- Y3Ni12MoP3Ir3 (space group P3m1): ML-DFT-r2SCAN shear modulus μ 80 GPa